Machine-learning estimates, not calculations

With ML-predicted DFT (r2SCAN), we obtain for vacancy-mediated As diffusion on the O sublattice in garnet Y$_{3}$Al$_{5}$O$_{12}$ [Ia$\bar{3}$d, no. 230] (charge state +3) a migration barrier of 1.93 eV.

Calculations on a defect pair of Ti incorporated on the B sublattice and Si incorporated on the N sublattice ($\mathrm{Ti_{B}}$–$\mathrm{Si_{N}}$) in c-BN with ML-estimated hybrid DFT (HSE06) yield a binding energy (positive if they attract) (between neutral defects) of 2.9 eV.

With estimated hybrid DFT (HSE06), we obtain for a defect pair of a missing N atom and Mn incorporated on the Al sublattice ($\mathrm{v_{N}}$–$\mathrm{Mn_{Al}}$) in AlN a binding energy (positive if they attract) (Fermi level at the valence band's top) of -1.17 eV.

With surrogate hybrid DFT (HSE06), we obtain for As on O's site next to N on O's site in β-Ga2O3 [C2/m] a binding energy (positive if they attract) (between neutral defects) of 1.49 eV.

With ML-predicted DFT (r2SCAN), we obtain for interstitial Mn diffusion in 4H-SiC [P6$_{3}$mc, no. 186] (charge state +3) a migration barrier of 2.88 eV.

Calculations on a defect pair of Cl at an interstitial site and Be incorporated on the Ga sublattice ($\mathrm{Cl_{i}}$–$\mathrm{Be_{Ga}}$) in GaP with ML-hybrid DFT (HSE06) yield a binding energy (positive if they attract) (between neutral defects) of 2.14 eV.

Calculations on a defect pair of Ni incorporated on the Hf sublattice and Al incorporated on the Hf sublattice ($\mathrm{Ni_{Hf}}$–$\mathrm{Al_{Hf}}$) in monoclinic HfO$_{2}$ with surrogate hybrid DFT (HSE06) yield a binding energy (positive if they attract) (Al_Hf(0) + Ni_Hf(0) → Al_Hf–Ni_Hf(0)) of 0.98 eV.

Calculations on a defect pair of Ti incorporated on the Ge sublattice and Mg incorporated on the Ge sublattice ($\mathrm{Ti_{Ge}}$–$\mathrm{Mg_{Ge}}$) in quartz-type GeO$_{2}$ with ML-predicted hybrid DFT (HSE06) (remark: shallow levels aren't counted) yield a transition level above valence band (-1/-2) of 3.14 eV.

Calculations on Mo on Si's site next to Te on N's site in Si2N2O [Cmc21] with estimated hybrid DFT (HSE06) (remark: shallow levels aren't counted) yield a transition level below conduction band (-2/-3) of 0.18 eV.

Calculations on vacancy-mediated Cr diffusion on the Rh sublattice in Rh with ML-predicted DFT (r2SCAN) yield a migration barrier of 1.67 eV.

With ML-hybrid DFT (HSE06), we obtain for a defect pair of Mn at an interstitial site and an O antisite on the Cu site ($\mathrm{Mn_{i}}$–$\mathrm{O_{Cu}}$) in Cu$_{2}$O [Pn$\bar{3}$m, no. 224] (remark: shallow levels aren't counted) a transition level above valence band (+1/0) of 1.35 eV.

Calculations on Mg on Sc's site next to interstitial Cu in cubic Sc2O3 [Ia-3] with ML-estimated hybrid DFT (HSE06) (remark: shallow levels aren't counted) yield a transition level above valence band (+1/0) of 2.75 eV.

With ML-predicted DFT (r2SCAN), we obtain for interstitial Co diffusion in GaSb (charge state +1) a migration barrier of 0.4 eV.

Calculations on a defect pair of Na incorporated on the In sublattice and Na incorporated on the In sublattice ($\mathrm{Na_{In}}$–$\mathrm{Na_{In}}$) in cubic In$_{2}$O$_{3}$ with ML-hybrid DFT (HSE06) (remark: shallow levels aren't counted) yield a transition level above valence band (0/-1) of 1.18 eV.

Calculations on a defect pair of Ta incorporated on the Zn sublattice and Ta incorporated on the Zn sublattice ($\mathrm{Ta_{Zn}}$–$\mathrm{Ta_{Zn}}$) in ZnO with ML-predicted hybrid DFT (HSE06) (remark: shallow levels aren't counted) yield a transition level above valence band (+4/+3) of 1.4 eV.

Calculations on a defect pair of an Y antisite on the O site and Ba incorporated on the Y sublattice ($\mathrm{Y_{O}}$–$\mathrm{Ba_{Y}}$) in cubic Y$_{2}$O$_{3}$ with ML-predicted hybrid DFT (HSE06) (remark: shallow levels aren't counted) yield a transition level above valence band (+4/+2) of 2.56 eV.

Calculations on interstitial Mn diffusion in zincblende BAs [F$\bar{4}$3m, no. 216] (charge state 0) with ML-DFT (r2SCAN) yield a migration barrier of 1.81 eV.

With ML-DFT (r2SCAN), we obtain for Cd migration by the vacancy mechanism in TaC [Fm-3m] (rock-salt, on C's site, paired with a vacancy of C) a migration barrier of 5.91 eV.

With ML-estimated hybrid DFT (HSE06), we obtain for a defect pair of Y incorporated on the Hf sublattice and Na incorporated on the Hf sublattice ($\mathrm{Y_{Hf}}$–$\mathrm{Na_{Hf}}$) in HfZrO$_{4}$ [Pc, no. 7] (ordered alloy phase) a binding energy (positive if they attract) (Fermi level at mid-gap) of -0.43 eV.

Calculations on a defect pair of Nb incorporated on the Si sublattice and Ca incorporated on the Si sublattice ($\mathrm{Nb_{Si}}$–$\mathrm{Ca_{Si}}$) in α-quartz SiO$_{2}$ with ML-estimated hybrid DFT (HSE06) (remark: shallow levels aren't counted) yield a transition level above valence band (+1/0) of 1.91 eV.

With ML-hybrid DFT (HSE06), we obtain for interstitial H next to interstitial Na in α-Al2O3 [R-3c] (remark: shallow levels aren't counted) a transition level above valence band (+2/0) of 4.94 eV.

With surrogate hybrid DFT (HSE06), we obtain for a defect pair of Sr incorporated on the Mo sublattice and Fe incorporated on the Mo sublattice ($\mathrm{Sr_{Mo}}$–$\mathrm{Fe_{Mo}}$) in 2H-MoS$_{2}$ [P6$_{3}$/mmc, no. 194] a binding energy (positive if they attract) (Fe_Mo(0) + Sr_Mo(-1) → Fe_Mo–Sr_Mo(-1)) of 0.26 eV.

Calculations on F on As's site next to Ti on Al's site in zinc-blende AlAs [F-43m] with ML-estimated hybrid DFT (HSE06) (remark: shallow levels aren't counted) yield a transition level above valence band (+1/0) of 1.19 eV.

Calculations on interstitial Br diffusion in zincblende ZnS [F$\bar{4}$3m, no. 216] (charge state -1) with ML-predicted hybrid DFT (HSE06) yield a migration barrier of 0.63 eV.

Calculations on vacancy-mediated Mn diffusion on the Si sublattice in Si (charge state +2) with ML-hybrid DFT (HSE06) yield a migration barrier of 1.78 eV.

Calculations on a defect pair of Cu at an interstitial site and Si incorporated on the Zr sublattice ($\mathrm{Cu_{i}}$–$\mathrm{Si_{Zr}}$) in monoclinic ZrO$_{2}$ [P2$_{1}$/c, no. 14] with surrogate hybrid DFT (HSE06) yield a binding energy (positive if they attract) (Si_Zr(0) + Cu_i(-1) → Si_Zr–Cu_i(-1)) of 1.6 eV.

With surrogate DFT (r2SCAN), we obtain for Cl migration by the interstitial mechanism in MgO [Fm-3m] (rock-salt, charge +1) a migration barrier of 1.38 eV.

With surrogate hybrid DFT (HSE06), we obtain for a defect pair of S incorporated on the Se sublattice and Ni incorporated on the W sublattice ($\mathrm{S_{Se}}$–$\mathrm{Ni_{W}}$) in 2H-WSe$_{2}$ (remark: shallow levels aren't counted) a transition level above valence band (0/-1) of 0.61 eV.

With ML-estimated hybrid DFT (HSE06), we obtain for a defect pair of La incorporated on the Si sublattice and Al incorporated on the Si sublattice ($\mathrm{La_{Si}}$–$\mathrm{Al_{Si}}$) in beta-Si$_{3}$N$_{4}$ a binding energy (positive if they attract) (Al_Si(0) + La_Si(+1) → Al_Si–La_Si(+1)) of 0.62 eV.

With surrogate hybrid DFT (HSE06), we obtain for a defect pair of H at an interstitial site and Te at a substitutional site ($\mathrm{H_{i}}$–$\mathrm{Te_{Ge}}$) in Ge a binding energy (positive if they attract) (Fermi level at the conduction band's bottom) of 1.3 eV.

Calculations on a defect pair of As incorporated on the In sublattice and As incorporated on the In sublattice ($\mathrm{As_{In}}$–$\mathrm{As_{In}}$) in InP with ML-hybrid DFT (HSE06) (remark: shallow levels aren't counted) yield a transition level above valence band (+1/0) of 0.91 eV.

With estimated hybrid DFT (HSE06), we obtain for a defect pair of vanadium at an interstitial site and H at an interstitial site in wurtzite BeO (remark: shallow levels aren't counted) a transition level above valence band (+3/+2) of 2.84 eV.